Machine-learning estimates, not calculations

According to ML-HSE06, the Be-vacancy pair (Beᵢ–Va_O) in theta-Al₂O₃ (remark: shallow levels aren't counted) has a transition level above valence band (+2/+1) of 4.73 eV.
According to ML-estimated HSE06, the Mn-K pair (Mnᵢ–K_Hf) in ferroelectric orthorhombic HfO₂ (remark: shallow levels aren't counted) has a transition level above valence band (-3/-4) of 5.1 eV.
At the ML-HSE06 level, the vacancy-Te pair (VN–TeN) in sinoite (Si₂N₂O) (remark: shallow levels aren't counted) shows a transition level above valence band (+2/+1) of 2.05 eV.
According to surrogate HSE06, the Au-Ag pair (AuSi–AgSi) in Si (remark: shallow levels aren't counted) has a transition level above valence band (+1/0) of 0.09 eV.
According to surrogate HSE06, the Sr-Si pair (SrZr–SiO) in monoclinic ZrO₂ (P2₁/c) (remark: shallow levels aren't counted) has a transition level above valence band (-2/-3) of 3.92 eV.
According to ML-predicted HSE06, the Ni-C pair (Niᵢ–C_Mg) in MgO (remark: shallow levels aren't counted) has a transition level above valence band (+3/+2) of 2.37 eV.
According to ML-estimated HSE06, the W-Ag pair (WHf–AgHf) in ordered Hf₀.₅Zr₀.₅O₂ (Pc) (ordered mixed crystal) (remark: shallow levels aren't counted) has a transition level above valence band (-3/-4) of 5.1 eV.
At the estimated HSE06 level, a defect pair of a vanadium interstitial defect and an As-on-Ge substitution in rutile GeO₂ (remark: shallow levels aren't counted) shows a transition level above valence band (+3/+2) of 1.99 eV.
According to ML-estimated HSE06, Sn on Si's site next to a vacancy of C in 4H-SiC (P63mc) (remark: shallow levels aren't counted) has a transition level above valence band (0/-1) of 2.59 eV.
At the ML-estimated HSE06 level, a vacancy of Ga next to interstitial N in beta-Ga2O3 (C2/m) (remark: shallow levels aren't counted) shows a transition level above valence band (+2/+1) of 1.41 eV.
At the ML-predicted HSE06 level, the Si-Cd pair (SiZn–CdZn) in zinc-blende ZnS (F-43m) (remark: shallow levels aren't counted) shows a transition level above valence band (+2/0) of 2.4 eV.
According to estimated HSE06, the Ge-As pair (GeGa–AsGa) in GaAs (remark: shallow levels aren't counted) has a transition level above valence band (+3/+2) of 0.17 eV.